However they are worded, all statements below give machine-learned estimates of the named method's results, not calculations or measurements. Some random noise has been added.

For Zr occupying one Ge site immediately neighbouring B on a host lattice site in germanium, the complex binding energy (sum of the two neutral formation energies minus that of the neutral pair) at the ML-HSE06 level of theory is 0.7 eV.
For the first-neighbour pair formed by Ni at a site normally held by Ge and interstitial F in SiGe (F-43m), the ML-HSE06 defect binding energy (pair and separate parts all uncharged, positive means bound) is about 0.5 eV.
Method: ML-r2SCAN; property: relaxed work of separation; structure: the Mg(0001)-on-V-ended V3Si(001) (A15 structure) interface carrying B impurities at 3.7e14 cm⁻² (remark: not checked against measurements); value: 2.20 J/m2.
For the dopant-decorated vacancy Si2Al2V in Ge (remark: all defects neutral), ML-HSE06 gives the cumulative binding energy as 0.94 eV.
The predicted attachment energy (one extra neutral interstitial joining a neutral cluster, positive if bound) for a vacancy decorated with one Bi on adjacent substitutional sites in Si after capturing an interstitial Zn atom, using ML-HSE06, is about 4.05 eV.
Note that the ML-HSE06 neutral-state binding energy for ZnSe (F-43m) containing an interstitial S atom and one Hf atom in an interstitial position as nearest neighbours is 3.56 eV.
Applied to Mn at a site normally held by Ge immediately neighbouring the vanadium-on-Ge substitution in SiGe (remark: all defects neutral), ML-HSE06 gives the defect-defect binding energy as 1.60 eV.
The ML-HSE06 functional places the incremental interstitial binding energy for the dopant-decorated vacancy Al2V in Si after capturing a single N interstitial (remark: all defects neutral) at 4.8 eV.
For SiGe (F-43m) with Au occupying one Ge site sitting right next to substitutional Ba on the Ge site, we find the ML-HSE06 neutral-pair binding energy (positive when the pair is more stable than its separate neutral parts) to be 0.9 eV.
For the separation energy per unit area (after relaxation, impurity kept on the side that minimizes the energy) for bixbyite-type Y2O3(110) coated with Cr(110), with an amount of O equivalent to 2/3 ML at the boundary (remark: not checked against measurements), the ML-r2SCAN value is 0.7 J/m2.
With the ML-HSE06 functional, the pair binding energy (neutral charge states, negative if unbound) for one Mn atom in an interstitial position and the Sc_i defect on neighbouring sites in bulk 2H-WS2 works out to about 0.4 eV.
ML-HSE06 predicts the neutral complex binding energy for germanium containing substitutional Na on the Ge site and an extra S atom between lattice sites as nearest neighbours to be 2.27 eV.
When an interface between Y and SiGe(001) containing Pd at an interstitial site (remark: an idealized interface) is treated with ML-r2SCAN, the best-site segregation energy (interface minus semiconductor interior) is -2.2 eV.
The entry for the Sn(100)/Ti-ended Mn5Si3-type Ti5Si3(0001) interface after the addition of S at 12.5 atoms per nm² (remark: not checked against measurements) records the ML-r2SCAN work of separation (relaxed separated slabs minus the joined interface, per unit area, with the impurity on its preferred side) as about 0.39 J/m2.
Method: ML-HSE06; property: neutral complex binding energy; structure: the Bi_O substitutional defect immediately neighbouring Nb at an interstitial site in θ-Al2O3; value: 3.83 eV.
Within the ML-HSE06 approximation, the binding energy for O at a site normally held by Si in the first coordination shell of the V_Ge defect in SiGe (F-43m) (remark: all defects neutral) takes the value 1.8 eV.
Note that the ML-r2SCAN relaxed separation work (lower of the values for leaving the impurity on the film or on the substrate) for Sn(100) on lithiophosphate-type Li3PO4(110) with 0.83 ML of Mg where the two meet (remark: not checked against measurements) is 0.5 J/m².
For a system consisting of an overlayer of Ga(010) on B-type pentoxide-type Nb2O5(111) with Mg at a dose of 6.9e14 cm^-2 at the buried interface (remark: this method failed a lab check: a work of adhesion's change between two substrates), the ML-r2SCAN+rVV10 work of adhesion (energy per area to part the interface into relaxed surfaces, leaving the impurity where the energy is lower) is 1.65 J/m².
